Predictions of a model fitted to DFT for possibly hypothetical materials (not first-principles results)

Compound  Symmetry  Functional  Reflectivity for light of wavelength 450 nm [%]
ScPt4Au3  I4/mmm, no. 139  ML-r2SCAN  58.5
V5RhSi2  P-4m2, no. 115  ML-r2SCAN  59.6
Y3Rh4In  R-3m, no. 166  ML-r2SCAN  37.2
ScMo2  P-62m  ML-r2SCAN  58.4
SrLaSi3  Cmcm, no. 63  ML-r2SCAN  38.6
NdSc4UAs2O3  P21/m  ML-r2SCAN  31.4
Nb3GaSi  Pmc21, no. 26  ML-r2SCAN  48.8
LaCoNi2  P3m1, no. 156  ML-r2SCAN  54.8